Gd3CoO6 (P-1), (1-10) surface by ML-r2SCAN+U => ionization energy 5.43 eV
YSc3O6 (Cmc21) by ML-r2SCAN+rVV10 => predicted VBM–CBM gap 3.85 eV
PbZr0.25Ti0.75O3–Ba0.5Sr0.5HfO3 heterointerface, (001) orientation, at the in-plane lattice constant of SrTiO3 by an ML model of a dielectric-dependent hybrid + SOC (remark: this method failed a lab check) => VBM of the first layer relative to the second layer 1.41 eV
Cd2OTe (I-42d), interstitial Cl by an ML model of the study of a defect (r2SCAN, against HSE06's band edges) (remark: further charges may be stable) => defect formation enthalpy at mid-gap E_F under the growth conditions most favourable to the defect 1.15 eV
35.1Ta2O5·64.9BaO glass by ML-r²SCAN (remark: a learned potential made the glass) => ε_s 14.0
amorphous Ge0.9Zr0.1O1.22N0.52 on 4H-SiC by ML-r2SCAN with hybrid band edges (remark: a learned potential made the glass; this method failed a lab check) => conduction-edge offset (insulator minus the semiconductor) -0.12 eV
Ba2GeO4 (P21/c, No. 14), K dopant on a Ba site by ML-HSE06 (remark: further charges may be stable) => trap level E_t − E_v (-1/0) 0.82 eV
Sr4AsNTe (P1), at 300 K by ML-r2SCAN+rVV10 => lattice thermal conductivity κ_l in the absence of isotopic disorder 1.20 W/(m·K)
Nb3As(023) (Cmcm, No. 63) by ML-r²SCAN => work function φ 3.99 eV
Li2Ru3Pd8Al3 (Pm-3m), (211) surface by ML-r²SCAN => surface formation energy 1.77 J m⁻²
1L ZrSe2/AuIn2 (111) by ML-r2SCAN+rVV10 with HSE06 band edges (remark: this method failed a lab check) => n-SBH 0.24 eV
MnSn2(311) (Fd-3m, No. 227) by ML-r²SCAN => surface formation energy 0.61 J m⁻²
1L GeS/Mo (110) by ML-r2SCAN+rVV10 with HSE06 band edges (remark: this method failed a lab check) => n-SBH 1.04 eV
ScCu3Al2 (P6/mmm, No. 191) by ML-r²SCAN => formation energy -0.34 eV per atom
SrMnSiS4 (I222) by ML-r²SCAN => predicted VBM–CBM gap 2.43 eV
Y2TiGe2(210) (P4/mbm, No. 127) by an ML model of the study of adsorption in HSE06+D4 (starting from r2SCAN's structures) => HSE06+D4 adsorption energy of hydrogen -1.28 eV
Sr2Ag8IrPdRh (F-43m, No. 216) by ML-r²SCAN => predicted VBM–CBM gap 0.00 eV
CaZn2N2 (P-3m1, No. 164) by ML-r²SCAN => high-frequency dielectric constant ε_∞ (r2SCAN) 7.00
HgCdSnS4 (I-4, No. 82) by ML-r2SCAN+rVV10 (remark: without LO-TO splitting) => maximum zone-center phonon frequency (no LO-TO splitting) 345 cm^-1
film of GaAs (110) on NdSF (001) by ML-r2SCAN+rVV10 with HSE06 band edges (remark: 4f levels left out) => VBM of the film relative to the substrate 1.95 eV
amorphous Si56Fe38Sc6 oxide by ML-r2SCAN+rVV10 (remark: a learned potential made the glass) => ΔE_form -2.75 eV per atom
Si0.73Ta0.27O1.772N0.242 glass by an ML model of a learned potential => mass density ρ_m 3.68 g cm⁻³
Tl2Mo3P2RuO16 (C2/c, No. 15) by ML-HSE06, on the structure from r2SCAN => optical dielectric constant 4.33
In0.5Al0.5P/Al0.1875Ga0.8125P on GaP(001) by ML-HSE06 + SOC (remark: this method failed a lab check) => VBM of the first layer relative to the second layer 0.01 eV